Surrogate-model predictions

Pm-3m Pd3Sn(110)/Pnma Cr3C(001) interface by ML-r2SCAN+rVV10 → work of separation 4.25 J m⁻²
P42/mnm MgH2(100) on I4/m CsAgO(110) by ML-r2SCAN+rVV10 → work of separation 0.28 J m⁻²
Fm-3m NaI(110)/P63mc BeO(11-20) interface by ML-r2SCAN+rVV10 → work of separation 0.3 J m⁻²
P-1 Te3SeO8(001)/Cmcm TlI(010) interface by ML-r2SCAN+rVV10 → work of separation 0.23 J m⁻²
C2/m Nb2Se(100) on P6322 BaAl2O4(0001) by ML-r2SCAN+rVV10 (remark: this method failed a lab check: work of separation) → work of separation 1.36 J m⁻²
P6/mmm ZrB2(10-11)/R-3 BaSnF6(01-12) interface by ML-r2SCAN+rVV10 (remark: this method failed a lab check: work of separation) → work of separation 1.54 J m⁻²
Fm-3m PbTe(100)/Im-3 IrSb3(110) interface by ML-r2SCAN+rVV10 → work of separation 0.88 J m⁻²
Fddd TiSi2(001)/R-3m NaYS2(0001) interface by ML-r2SCAN+rVV10 (remark: this method failed a lab check: work of separation) → work of separation 0.35 J m⁻²